Estimated by a model fitted to DFT

| crystal | theory | remark | work of separation [J/m2] |
|---|---|---|---|
| Pm-3m HoRh (111) deposited on Fm-3m Li2Te (111) | estimated r2SCAN+rVV10 | this method failed a lab check: work of separation | 1.48 |
| P-62m Pd2Si (0001) deposited on R-3m Bi3Se4 (0001) | estimated r2SCAN+rVV10 | - | 1.2 |
| Zn(0001) on Y2SiO5(001) (X2 oxyorthosilicate structure) | estimated r2SCAN+rVV10 | this method failed a lab check: a work of adhesion's change between two substrates | 0.83 |
| Rh(001) on Ti5Si3(10−10) (Mn5Si3 structure) | estimated r2SCAN+rVV10 | this method has passed no lab check, and failed one on pairs that react | 5.6 |
| Fm-3m Pt (111) deposited on Fm-3m PbF2 (110) | estimated r2SCAN+rVV10 | this method failed a lab check: work of separation | 0.64 |
| Cmc2_1 Bi2SiO5 (110) deposited on Pnma SrSnO3 (010) | estimated r2SCAN+rVV10 | - | 1.31 |
| P6_3/mmc NbSe2 (0001) deposited on P4_2/mmc PtS (100) | estimated r2SCAN+rVV10 | this method failed a lab check: work of separation | 1.11 |
| Pm-3m ThRh3(100) on Pm-3m BaMoO3(111) | estimated r2SCAN+rVV10 | - | 4.07 |
| P6/mmm VB2 (10-12) deposited on I4/mmm La2O2Te (103) | estimated r2SCAN+rVV10 | this method failed a lab check: work of separation | 1.57 |
| Im-3m Na (110) deposited on Fd-3m LaRu2 (100) | estimated r2SCAN+rVV10 | - | 1.26 |
| Pnma SnSe (100) deposited on P4_2/m PdS (101) | estimated r2SCAN+rVV10 | - | 0.64 |
| Fm-3m La (111) deposited on P6/mmm TiB2 (10-12) | estimated r2SCAN+rVV10 | - | 3.52 |
| P4/mmm FePt (100) deposited on R-3m Ba3P2O8 (0001) | estimated r2SCAN+rVV10 | this method failed a lab check: work of separation | 0.27 |
| Pnma YF3 (101) deposited on P2_1 Te2O5 (100) | estimated r2SCAN+rVV10 | - | 0.83 |
| Fd-3m LaNi2(100) on Fd-3m HfW2(100) | estimated r2SCAN+rVV10 | - | 4.53 |
| I4/m Hf5Te4(110) on Fd-3m NdPt2(110) | estimated r2SCAN+rVV10 | - | 1.98 |
| R-3m RbYS2 (10-14) deposited on F-43m InAs (110) | estimated r2SCAN+rVV10 | - | 0.48 |
| Fm-3m Co2MnGa(110) on Fd-3m MgAl2O4(110) | estimated r2SCAN+rVV10 | this method failed a lab check: work of separation | 1.61 |
| Fm-3m YB12 (110) deposited on Immm CsS (101) | estimated r2SCAN+rVV10 | this method failed a lab check: work of separation | 0.88 |
| Pm-3m NiAl(110) on I-42d CuAlSe2(103) | estimated r2SCAN+rVV10 | this method failed a lab check: work of separation | 1.21 |
| V (110) bonded to Mo-terminated Mo3Si (110) (A15 structure) | estimated r2SCAN+rVV10 | this method has passed no lab check, and failed one on pairs that react | 5.35 |
| P6_3/mmc Be (10-10) deposited on Cmc2_1 Al4CO4 (010) | estimated r2SCAN+rVV10 | this method failed a lab check: work of separation | 1.19 |
| Fdd2 Ba3P4 (010) deposited on Pnma LaAsTe (001) | estimated r2SCAN+rVV10 | - | 0.88 |
| P4_2/mnm CrO2 (110) deposited on Pnma CuSbS2 (001) | estimated r2SCAN+rVV10 | this method failed a lab check: work of separation | 1.03 |